Surrogate-model predictions

compound	space group	system	functional	result
polar orthorhombic HfO2	-	C on O's site next to interstitial Na	ML-predicted HSE06	binding energy (positive if they attract) (C_O(+2) + Na_i(+1) → C_O–Na_i(+3)) -0.07 eV
4H-SiC	P63mc	O_C-Te_C pair	ML-HSE06	neutral binding energy 1.34 eV